Provenance: each value below was estimated by a machine-learned model emulating the named method, and none was calculated or measured. Some random noise has been added.

We consider the Mo monovacancy next to a single Cr adatom in ML MoSe2 (remark: all defects neutral), for which the ML-HSE06 hybrid DFT defect-defect binding energy is about 5.4 eV.
Our ML-HSE06 hybrid DFT estimate of the binding energy (positive if they attract) (between neutral defects) for V_O–Se_O in beta-gallium oxide (C2/m) is -0.64 eV.
For reference, the ML-HSE06 hybrid DFT binding energy (positive if they attract) (between neutral defects) for a defect pair of a substitutional Pd impurity at the Ti site and a Pt interstitial defect in anatase TiO₂ (No. 141) is 4.0 eV.
Here the pairing energy for neutral pair from neutral constituents (> 0 is attractive) for Nb on Ti's site next to interstitial Cl in tetragonal SrTiO3 (I4/mcm) is given by ML-HSE06 hybrid DFT as 3.55 eV.
The table lists the ML-HSE06 hybrid DFT binding energy for neutral pair from neutral constituents (energy released on pairing) for a Bi–Ru defect pair (Bi_O–Ru_i) in hafnium(IV) oxide (Pca21, No. 29) as 3.36 eV.
The ML-HSE06 hybrid DFT prediction for the complex binding energy for neutral defects (positive if bound) of the complex formed by a Cr-for-Si substitution and a Sn-for-Si substitution (CrSi–SnSi) in ZrSiO4 (I41/amd) is 0.81 eV.
For the E_bind (neutral pair from neutral constituents, isolated defects minus complex) for an O-site vacancy adjacent to S substituting for O in tetragonal strontium titanate, the ML-HSE06 hybrid DFT value is 0.5 eV.
The ML-HSE06 hybrid DFT result for the binding energy of the complex for neutral defects (> 0 is attractive) of Mg replacing Si neighboring B at an interstitial site (Mg_Si–B_i) in zircon (ZrSiO4) is 8.1 eV.
In the case of a W-site vacancy next to Zr at an interstitial site in 2H-WS$_{2}$, the binding energy (energy cost of separating the pair) for neutral defects from ML-HSE06 hybrid DFT is 5.9 eV.
The ML-HSE06 hybrid DFT prediction for the Eb (energy released on pairing) for neutral pair from neutral constituents of Ba substituting for Ga complexed with Si substituting for Ga in monoclinic gallium oxide is about 3.61 eV.
Turning to a pair made of a zinc self-interstitial and a substitutional boron impurity at the zinc site in ZnSe, the ML-HSE06 hybrid DFT binding energy E_b (neutral defects, isolated defects minus complex) amounts to 0.9 eV.
Applied to a defect pair of a magnesium-on-zinc substitution and a vacancy on the sulfur sublattice (MgZn–VS) in cubic ZnS, ML-HSE06 hybrid DFT gives the binding energy of the complex for neutral defects (positive means attraction) as about 0.8 eV.
